orthorhombic MoSrO4 in Cmcm, #63, (1 3 0) facet, from the bulk band edges by ML-HSE06 → VBM depth below vacuum 8.37 eV
hexagonal Nb2GaC(0001)/hexagonal MgTe(10-10) interface by ML-r2SCAN+rVV10 with HSE06 band edges (remark: this method failed a lab check) → n-type Schottky barrier 1.16 eV
amorphous Ge23S6Si10Te61 by ML-r2SCAN+rVV10 (remark: a learned potential made the glass) → formation energy relative to the pure elements 0.00 eV/atom
monoclinic Al2FeCaBa2F14 in C2/c, #15 by ML-r2SCAN+U → estimated Eg 3.75 eV
rhombohedral InCdAsS in R3m, #160, oxygen substituting for arsenic (O_As) by ML-r2SCAN+rVV10 with HSE06 band edges (remark: further charges may be stable) → ε(+/0) − Ev 0.89 eV
Sn(100) on a NbSi2(11−21) (C40 type) substrate by ML-r2SCAN+rVV10 (remark: this method failed a lab check) → separation work 1.74 J/m²
monoclinic RhBa4P in C2/m, #12 by ML-r²SCAN → formation energy -0.62 eV/atom
orthorhombic Ni4Ge2Te3F15 in Imm2, #44 by ML-r2SCAN+U → formation energy -2.06 eV/atom
orthorhombic GaSc3Te6 in Cmc2_1, #36, (0 0 1) facet by ML-r2SCAN+rVV10 → VBM depth below vacuum 5.40 eV
tetragonal Sc2Sr3Li2O5Se2 in I4/mmm, #139 by ML-HSE06 → estimated Eg 3.91 eV
CuAu(101) on a MoO3(100) (molybdite type) substrate by ML-r2SCAN+rVV10 with HSE06 band edges → n-type Schottky barrier 0.39 eV
tetragonal MoLi2Se4 in I-42m, #121, molybdenum-on-selenium antisite defect (Mo_Se) by ML-HSE06 (remark: further charges may be stable) → ε(+/0) − Ev 1.12 eV
Ca11Fe2O14 in P-3m1 by ML-r²SCAN → shear modulus μ 75 GPa
La(CN2)Br in P1 by ML-r²SCAN → effective mass of holes 1.97 mₑ
VSn2/6H-SiC(000-1) Schottky contact by ML-r2SCAN with HSE06 band edges (remark: this method failed a lab check) → n-type Schottky barrier 1.58 eV
orthorhombic VLiRb2Se4 in Fddd, #70, neutral rubidium vacancy (Vac_Rb), Rb-rich limit by ML-r2SCAN+rVV10 → energy of formation 3.99 eV
orthorhombic Ni3Ge in Pmmn, #59, neutral nickel vacancy (V_Ni), Ni-rich limit by ML-r²SCAN → energy of formation 0.63 eV
rhombohedral Ho4Ba3O9 in R-3m, #166, neutral oxygen vacancy (V_O), O-rich limit by ML-r²SCAN → energy of formation 6.65 eV
Nb3In/α-Ga2O3(11-20) Schottky contact by ML-r²SCAN → interface energy -1.75 J/m²
amorphous Hf0.58Al0.42OxNy (N/(N+O) = 0.34) by ML-r2SCAN+rVV10 (remark: a learned potential made the glass) → Young's modulus of elasticity 166 GPa
monoclinic AgTlAl3Sb3Te2S2 in P2_1/m, #11, (0 1 2) facet by ML-r²SCAN → VBM depth below vacuum 5.02 eV
Sr3CuGeC2O9 in I222 by ML-r²SCAN (remark: without LO-TO splitting) → highest Γ-point phonon frequency 1460 cm^-1
monoclinic VCrO4 in C2/m, #12 by ML-r2SCAN+U (remark: without LO-TO splitting) → highest Γ-point phonon frequency 965 cm^-1
triclinic Cr5NaS2O6 in P-1, #2 by ML-r²SCAN → estimated Eg 1.42 eV